# A fitted model's guesses for known or invented materials (not simulated directly)

formula  symmetry  case  theory  remark  result
Fe3Ge2Si  P2_1/c  (100) facet  ML-r2SCAN  -  energy of fluorine adsorption with the regularized-restored SCAN (r²SCAN) functional -0.6 eV
Ag3Sc3HfS8  C2/m  Ag_Hf center  ML-r2SCAN+rVV10 with HSE06 band edges  further charges may be stable  trap level Et − Ev (0/+1) 0.1 eV
KAgCdBr4  Imma  -  ML-r2SCAN+rVV10  -  hole eff. mass 2.5 mₑ
a-Se-Si-Te (16 at.% Si and 14 at.% Te, balance Se)  -  -  ML-r2SCAN+rVV10  a learned potential made the glass  formation energy E_f -0.2 eV per atom